Surrogate-model predictions

Compound  Case  Functional  Remark  Result
bixbyite Y2O3  Al atom occupying an Y site next to an extra, interstitial Na atom  ML-predicted HSE06  shallow levels aren't counted  transition level above valence band (0/-1) 5.4 eV
zinc-blende ZnS  substitutional W on the Zn sublattice next to an extra, interstitial Cl atom  ML-predicted HSE06  shallow levels aren't counted  position of the +1/0 level above the VBM 2.04 eV